Values estimated by a neural network for possibly hypothetical materials:

Calculations on the monoclinic Am(BF₄)₂(111) surface (space group C2/m) with ML-r²SCAN yield a surface formation energy of 0.15 J m-2.